These notes report only estimates from a machine-learned model of what the named methods would give, not calculations or measurements. Some random noise has been added.

If ML-r2SCAN is used for an interface between NbGe2 (CrSi2 type) and Si(111) containing S occupying one Si site (remark: an idealized interface), the resulting best-site segregation energy (interface minus semiconductor interior) is about -2.5 eV.
Checked the ML-r2SCAN segregation energy (best interface site versus semiconductor bulk, negative values favour pile-up) for Bi at a site normally held by Si at the buried interface of VRh3 (relaxed from COD 1523066)-covered SiGe(001) (remark: an idealized interface) and got -1.3 eV.
The predicted bulk-to-interface transfer energy (dopant energy at the best interface site minus that in the semiconductor) for a single C atom replacing Si at the interface of Si(001) with an overlayer of Ni (fcc) (remark: an idealized interface), using ML-r2SCAN, is about -0.61 eV.
If ML-r2SCAN is used for the Se_Si substitutional defect at the interface that Si(001) forms with TaGe2 (CrSi2 type) (remark: an idealized interface), the resulting energy of segregation (dopant at the optimal interface site minus dopant in the semiconductor) is about -2.0 eV.
Our ML-r2SCAN estimate of the interfacial segregation energy for B at an interstitial site at the interface between Mo and Si(110) (remark: an idealized interface) is -3.30 eV.
With ML-r2SCAN, the segregation energy for Cr at an interstitial site at the interface of Si(001) with an overlayer of LaGe (relaxed from COD 7222537) (remark: an idealized interface) is -1.9 eV.
Method: ML-r2SCAN; property: best-site segregation energy; structure: ScGa3 on Si(110) with Co at an interstitial site at the interface (remark: an idealized interface); value: -2.61 eV.
Method: ML-r2SCAN; property: interface segregation energy (referenced to the dopant inside the semiconductor, negative if the best interface site attracts it); structure: the S interstitial at the interface between HfN and Si(110) (remark: an idealized interface); value: -3.6 eV.
Turning to the Zn_i defect at an interface site in the Mo8P5 (relaxed from COD 1527600)/Si(111) stack (remark: an idealized interface), the ML-r2SCAN minimum segregation energy (interface minus semiconductor interior, at the most favourable site) amounts to -1.8 eV.
The bulk-to-interface segregation energy for a single Pt interstitial at an interface site in the amorphous Nb2O5/Si(001) stack (remark: an idealized interface; a learned potential made the glass), according to ML-r2SCAN, is -1.9 eV.
The ML-r2SCAN functional places the best-site segregation energy for the Be-on-Si substitution at the interface that Si(111) forms with Os (hcp) (remark: an idealized interface) at about -2.0 eV.
